Neural-network predictions for known or invented materials (not simulated directly):

Compound, Symmetry, Case, Functional, Remark, Result
triclinic CsGe2VCl8, "P-1, no. 2", -, ML-r2SCAN+U+rVV10, -, effective mass (holes) 4 mₑ
bilayer Ca(OH)2, -, -, ML-r2SCAN+rVV10, this method failed a lab check, work of adhesion 0.46 J/m²
HfN(001) (rock salt type)–Ga(010) interface, -, -, ML-r2SCAN+rVV10, this method failed a lab check, interfacial work of separation 2.1 J/m²
P63/m Ca5P3O12F(0001) on P2/c NiWO4(010), -, -, ML-r2SCAN+rVV10, this method failed a lab check, interfacial work of separation 0.8 J/m²
tetragonal IrRuYSi2, "I-4m2, no. 119", -, ML-DFT-r2SCAN, -, bulk modulus K 175 GPa
monoclinic GaH2(110) surface, "C2/c, no. 15", from the bulk band edges, ML-DFT-r2SCAN, -, ionisation energy 6.2 eV
triclinic Hg10CuLuTe4S8(101) surface, "P1, no. 1", -, ML-r2SCAN+rVV10, -, specific surface energy 0.3 J/m²
orthorhombic Pt2CuSrO6, "Cmmm, no. 65", -, ML-r2SCAN+U, -, effective mass of electrons 3 mₑ